In$_{0.0625}$Al$_{0.1875}$Ga$_{0.75}$N/Ga$_{0.625}$Al$_{0.375}$N heterostructure, pseudomorphic on GaN(0001) / ML-HSE06+SOC (remark: this method failed a lab check) / valence band lineup (In$_{0.0625}$Al$_{0.1875}$Ga$_{0.75}$N measured from Al$_{0.375}$Ga$_{0.625}$N) 0.20 eV
Ge$_{4}$O$_{19}$TiW$_{3}$ in R-3 / ML-r2SCAN (remark: without LO-TO splitting) / highest phonon wavenumber at q = 0 (without LO–TO splitting) 999 1/cm
Ag$_{3}$BiS$_{2}$Sc$_{2}$Se$_{4}$ in P-3 / ML-r2SCAN / modulus of rigidity (G) 21.9 GPa
La2NiZn7 in P-4m2 / ML-r2SCAN / modulus of rigidity (G) 17.9 GPa
Ag(111) [Fm-3m]/SrCl$_{2}$(0001) [R-3m] junction / ML-r2SCAN+rVV10 (remark: this method failed a lab check) / ideal work of separation (W$_{sep}$) 0.29 J m-2
CoSi2Bi in Immm, (123) surface / ML-r2SCAN+rVV10 / vacuum work function 4.44 eV
Li$_{3}$Ni$_{2}$O$_{6}$Ta in C2/m, (100) surface plane / ML-r2SCAN+U / VBM depth below vacuum 5.28 eV
ZrAs on InAlP2(001) / ML-r2SCAN with HSE06 band edges (remark: this method failed a lab check) / Schottky barrier to the conduction band 1.04 eV
B$_{2}$MgO$_{16}$S$_{4}$ in C2/c / ML-r2SCAN+U and HSE06 / static dielectric constant 4.78
Al6Ni4Ge2W3 in Im-3m / ML-r2SCAN / modulus of rigidity (G) 92 GPa
PTe in P2$_{1}$/c / ML-r2SCAN+rVV10 / modulus of rigidity (G) 6.8 GPa
Ge/Ge$_{0.21875}$Si$_{0.78125}$ heterostructure, pseudomorphic on Ge(001) / ML-HSE06+SOC (remark: this method failed a lab check) / conduction band lineup (Si$_{0.78125}$Ge$_{0.21875}$ measured from Ge) -0.61 eV
NaGaSe2 in Cc / ML-r2SCAN+rVV10 / m$_{e}$* 0.244 mₑ
AgScO$_{2}$(0001) [R-3m]/CuGaSe$_{2}$(101) [I-42d] junction / ML-r2SCAN+rVV10 (remark: this method failed a lab check) / ideal work of separation (W$_{sep}$) 1.33 J m-2
(SiO$_{2}$)$_{0.635}$(MgO)$_{0.307}$(Sc$_{2}$O$_{3}$)$_{0.058}$ glass / ML-HSE06 (remark: a learned potential made the glass) / estimated E$_{g}$ (with band tails) 5.59 eV
Cs2MgP2O6 in R-3m, (10-14) surface / ML-r2SCAN+rVV10 / surface energy 0.57 J m-2
CoHfIn$_{2}$O$_{6}$ in R3, temperature: 300 K / ML-r2SCAN+U / k$_{L}$ (no isotope scattering) 7.9 W/(m·K)
CaMg$_{6}$Pt$_{3}$ in C2, (111) surface plane / ML-r2SCAN / vacuum work function 3.41 eV
Be$_{3}$CoGa$_{12}$Zn$_{3}$ in I4/mcm, (310) surface plane / ML-RPBE / surface energy 0.60 J m-2
NaO$_{2}$ in Pbca / ML-HSE06 / estimated band gap 1.99 eV
C3H7NO2S in P212121 / ML-HSE06 / estimated band gap 5.95 eV
Sc2PtZn in P4/mmm / ML-r2SCAN / plasma frequency ω$_{p}$ 4.98 eV
Au$_{2}$Ca$_{3}$Zn$_{7}$ in Cmmm / ML-r2SCAN / plasma frequency ω$_{p}$ 5.09 eV
amorphous Si55Sn45 oxide / ML-r2SCAN (remark: a learned potential made the glass) / dielectric constant κ (static) 7.46